Surrogate-model predictions

## ZnO (10-10)/AlN (0001)B
ML-r2SCAN+rVV10 results
separation work: 3.27 J m-2

## Fm-3m Cu(110) on Pnma YF3(010)
ML-r2SCAN+rVV10 results
remark: this method failed a lab check: work of separation
separation work: 0.55 J m-2

## P-62m Pd2Si(0001) on P-3m1 HfSe2(0001)
ML-r2SCAN+rVV10 results
remark: this method failed a lab check: work of separation
separation work: 0.95 J m-2

## Fm-3m TbTe(100) on P6/mmm SrPd5(10-10)
ML-r2SCAN+rVV10 results
separation work: 2.48 J m-2

## Nb (110)/RhTe (10-11)
ML-r2SCAN+rVV10 results
separation work: 3.4 J m-2

## V (110)/AlB2-type YSi2 (10-11)
ML-r2SCAN+rVV10 results
separation work: 3.56 J m-2

## Ir (111)/LaInO3 (001) (orthorhombic perovskite type) stack
ML-r2SCAN+rVV10 results
remark: this method failed a lab check: a work of adhesion's change between two substrates
ideal work of separation (W_sep): 1.89 J m-2

## YSb (100)/V3B2 (100)
ML-r2SCAN+rVV10 results
separation work: 2.31 J m-2